Surrogate-model predictions

ScGaSi (Cmcm, orthorhombic); ML-r²SCAN; Im ε_inter at ħω = 1.25 eV 28.7
Sr2CrO4 (P2_1/c, monoclinic), at a temperature of 300 K; ML-r2SCAN+U; cutoff frequency for 50% of the phonon heat transport 50.7 cm⁻¹